Estimates, from a fitted model

Columns: ML-estimated enthalpy of formation [eV atom⁻¹]; ML-estimated volume per atom [Å³]
Cl2O8U -1.0, 15.49
Cs2RbPuBr6 -2.1, 41.6
NpAlO4 -3.4, 11.63
Nd2U4TaMn2 -0.01, 22.0
PuCu2 -0.13, 17.68
LiUO3 -3.2, 12.62
U3H4C8N5 -0.39, 12.67
LiEuPo2Bi3 -0.67, 32.9
USnSe -1.0, 24.7
SrPuO3 -3.4, 15.48
U1.52Ti1.48O6 -3.5, 12.50
USb3 -0.48, 26.3
Mg3UAl3Pd5 -0.69, 17.06
UCrN4 -0.9, 10.71
U0.9Se0.1SiO4 -3.3, 13.48
Bi3Pu -0.48, 28.9
CaPuO3 -3.5, 14.34
Am2S3 -2.2, 22.3
Bi2.97Th0.03Fe5O12 -1.5, 13.52
U0.8Ti2.2O6 (space group C2/m) -3.4, 12.06
USr2 0.14, 43.0
Pu3Si2Sb3I3Br8 -1.2, 33.4
UNi -0.20, 17.63